Estimated by a model fitted to DFT

At the ML-hybrid DFT (HSE06) level, the (Co_i + Mg_Ga) complex in GaN (remark: shallow levels aren't counted) shows a (1+/2+) defect level above the top of the valence band of 0.43 eV.
According to ML-predicted hybrid DFT (HSE06), the (V_Hf + Ge_Hf) complex in ordered Hf0.5Zr0.5O2 (space group Pc) (ordered alloy) (remark: shallow levels aren't counted) has a (4-/2-) defect level above the top of the valence band of 1.92 eV.